Compound  Space group  Theory  Maximum theoretical PV efficiency for a 0.5-micrometer-thick absorber (direct absorption only) [%]
Ga₂Ag₆Sn₂H₁₆C₁₇O₁₂  R3  ML-r2SCAN+rVV10 shifted to the HSE06 gap  0.3